A fitted model's guesses (not calculations).

ML-r2SCAN+rVV10 with HSE06 band edges gives cubic HfRu(110) on trigonal MgBe$_2$N$_2$(0001) (remark: this method failed a lab check) an n-type Schottky barrier height of 3.22 eV.

ML-r2SCAN+rVV10 with HSE06 band edges gives tetragonal ZrH$_2$(112) on SiC(110) (F$\bar{4}$3m) (remark: this method failed a lab check) an n-type Schottky barrier height of 0.60 eV.

ML-r2SCAN+rVV10 with HSE06 band edges gives Fm-3m Pt(111) on P63/mmc YCuO2(10-10) (remark: this method failed a lab check) an n-type Schottky barrier height of 2.57 eV.

ML-r2SCAN+rVV10 with HSE06 band edges predicts that Pm-3n Mo3Ga(100) on Fm-3m CaF2(111) (remark: this method failed a lab check) has an n-type Schottky barrier height of 2.88 eV.

ML-r2SCAN+rVV10 with HSE06 band edges gives hexagonal Zr(0001) on tetragonal Zr$_3$GeO$_8$(101) (remark: this method failed a lab check) an n-type Schottky barrier height of 0.91 eV.

ML-r2SCAN+rVV10 with HSE06 band edges gives bcc Nb(110) on tetragonal Si$_3$Ge(112) [diamond structure (110)] (remark: this method failed a lab check) an n-type Schottky barrier height of 0.35 eV.

ML-r2SCAN+rVV10 with HSE06 band edges gives tetragonal MoO$_2$(100) on cubic In$_2$O$_3$(100) (remark: this method failed a lab check) an n-type Schottky barrier height of -0.03 eV.

ML-r2SCAN+rVV10 with HSE06 band edges predicts that P6/mmm TaB2(0001) on P-3m1 La2O3(0001) (remark: this method failed a lab check) has an n-type Schottky barrier height of 1.26 eV.

ML-r2SCAN+rVV10 with HSE06 band edges predicts that orthorhombic CuTe(001) on rhombohedral Al$_2$O$_3$(11$\bar{2}$3) (remark: this method failed a lab check) has an n-type Schottky barrier height of 5.58 eV.

ML-r2SCAN+rVV10 with HSE06 band edges gives C15 YPt$_2$(110) on trigonal BaMg$_2$Sb$_2$(0001) (remark: this method failed a lab check) an n-type Schottky barrier height of 0.54 eV.

ML-r2SCAN+rVV10 with HSE06 band edges predicts that δ-Ni$_2$Si(100) on monoclinic ZrSe$_3$(001) (remark: this method failed a lab check) has an n-type Schottky barrier height of 0.17 eV.

ML-r2SCAN+rVV10 with HSE06 band edges gives β′-TaRu(101) on zinc-blende BeTe(110) (remark: this method failed a lab check) an n-type Schottky barrier height of 1.13 eV.